# Values estimated by a neural network for possibly hypothetical materials (not first-principles results)

Task: estimate the ML-HSE06 result for monoclinic HfInHSe₂O₇ (space group C2/c, No. 15).
Answer: electronic polarizability α_e 17.8 Å³ per formula unit

Q: What does ML-r²SCAN+U and HSE06 give for triclinic Ba₂CrSbO₆ (space group P1̄, No. 2)?
A: The electronic polarizability α_e is 16.9 Å³ per formula unit.

Q: What does ML-HSE06 give for rhombohedral Mg₂MnI₆ (space group R3, No. 146)?
A: The electronic polarizability α_e is 38.6 Å³ per formula unit.

Q: What does ML-HSE06 give for triclinic SrVSe₃ (space group P1̄, No. 2)?
A: The electronic polarizability α_e is 21.7 Å³ per formula unit.

Task: estimate the ML-HSE06 result for CsEuPS3 (space group P21/c).
Answer: electronic polarizability α_e 22.0 Å³ per formula unit

Task: estimate the ML-HSE06 result for triclinic K₂PdAuF₁₂ (space group P1̄, No. 2).
Answer: electronic polarizability α_e 20.8 Å³ per formula unit

Task: estimate the ML-r²SCAN+rVV10 and HSE06 result for triclinic CuSi₂S₂O₆Cl₆ (space group P1̄, No. 2).
Answer: electronic polarizability α_e 30.2 Å³ per formula unit

Q: What does ML-r²SCAN give for monoclinic BaUO₃ (space group C2/m, No. 12)?
A: The electronic polarizability α_e is 11.9 Å³ per formula unit.

Task: estimate the ML-HSE06 result for Al2Se5 (space group C2/m).
Answer: electronic polarizability α_e 29.1 Å³ per formula unit

Q: What does ML-HSE06 give for KP3Sn3 (space group Fddd)?
A: The electronic polarizability α_e is 36.0 Å³ per formula unit.

Q: What does ML-r²SCAN give for rhombohedral RuOs₃Si₄ (space group R3, No. 146)?
A: The electronic polarizability α_e is 19.4 Å³ per formula unit.

Task: estimate the ML-r²SCAN result for orthorhombic Rb₃NiH₅ (space group Cmcm, No. 63).
Answer: electronic polarizability α_e 18.4 Å³ per formula unit